| crystal | symmetry | theory | bulk elastic modulus [GPa] |
|---|---|---|---|
| LaCo10Ga3 | Fmm2 | ML-r²SCAN | 144 |